Estimates from a network trained on simulations (not calculations).

Crystal; Symmetry; Theory; Shear modulus G [GPa]
AlBa3Sb3; Cmce; ML-DFT (LDA); 17.6
Mn4Ca3Sr7NO16; Aem2; ML-DFT (r2SCAN); 72
AgCu5Ga2Be12Mg10; P4/m; ML-DFT (r2SCAN); 56
RbIO3; R3m; ML-DFT (r2SCAN); 15.6